Task: estimate the ML-r2SCAN+rVV10 with HSE06 band edges result for monolayer ZrS3 on Pt(110) (remark: this method failed a lab check).
Answer: φBn 0.35 eV

Task: estimate the ML-r2SCAN meta-GGA result for triclinic RbBr₇ [#2].
Answer: high-frequency dielectric constant 4.61

Task: estimate the ML-r2SCAN+rVV10 result for monoclinic Ba₁₄Ga₂As₂H₁₀I [#12].
Answer: bare plasma frequency ωpl 0.85 eV

Task: estimate the ML-r2SCAN meta-GGA result for a (130) slab of orthorhombic HfZr₂O₆ [#29].
Answer: VBM depth below vacuum 6.44 eV

Task: estimate the ML-r2SCAN, quasi-harmonic to first order result for cubic Co₂RhSi [#225].
Answer: average linear CTE at 300 K (r2SCAN) 9.8 10⁻⁶/K

Task: estimate the ML-r2SCAN+rVV10 result for Ni(001) on Al-ended Ti3AlC2(0001) (312 MAX structure) (remark: this method failed a lab check).
Answer: ideal work of separation 4.54 J/m2

Task: estimate the ML-r2SCAN meta-GGA result for the Ni host with Au solute at T = 450 K.
Answer: intergranular segregation free energy -0.62 eV

Q: What does ML-HSE06 hybrid DFT give for orthorhombic (H₃Se)Fe(AsF₆)₂F [#62]?
A: The predicted bandgap is 3.56 eV.